* Ru2SO6 [P-1]: ML-r2SCAN+rVV10 estimated energy band gap 0.08 eV
* Pnma Ca2Ge(100) on R-3m Ba3P2O8(0001): ML-r2SCAN+rVV10 with HSE06 band edges valence band discontinuity ΔE_v (positive if higher in Ca2Ge) 5.39 eV
* non-crystalline As17S28Te55: ML-r2SCAN+rVV10 (remark: a learned potential made the glass) modulus of elasticity 17.8 GPa
* In(101) on WC-ended W2C(110) (ζ-Fe2N structure): ML-r2SCAN+rVV10 (remark: this method failed a lab check) interfacial work of separation 2.44 J/m^2
* orthorhombic PbZrO3 (001) on top of hexagonal NbB2 (10-11): ML-r2SCAN+rVV10 (remark: this method failed a lab check) interfacial work of separation 1.57 J/m^2
* Fm-3m Au(111) on Fm-3m Fe3Si(110): ML-r2SCAN+rVV10 (remark: this method failed a lab check) interfacial work of separation 3.06 J/m^2
* Th2Al6Ac3NaO18 (01-11) [P321]: ML-r2SCAN+U E_surf 1.47 J/m^2
* Si (100) with a NbIr overlayer, with Mo segregation: ML-r²SCAN interfacial energy γ 0.38 J/m^2
* TlBaSr (101) [Pnma]: ML-r²SCAN E_surf 0.43 J/m^2
* MnNi2 [Pnma], Mn and Ni on each other's sites, charge: 0: ML-r²SCAN site-exchange energy for two neighboring atoms 0.63 eV
* Hf3Re7 [C2/m]: ML-r2SCAN+rVV10 incompressibility 286 GPa
* PdAs2P [P3], (10-11) surface: ML-r2SCAN+rVV10 E_surf 0.75 J/m^2
* lithium tantalate (011) [Pnna]: ML-r²SCAN E_surf 0.98 J/m^2
* InGaP2 (110) with a V2Ga5 overlayer: ML-r2SCAN with HSE06 band edges (remark: this method failed a lab check) electron injection barrier 0.83 eV
* non-crystalline AlTaOxNy (Al:Ta = 85:15, O:N = 78:22): an ML model of a learned potential ρ 4.12 g/cm3
* Ir [Fm-3m], dilute Pt solute: ML-r²SCAN E_sol relative to the pure solute element 0.26 eV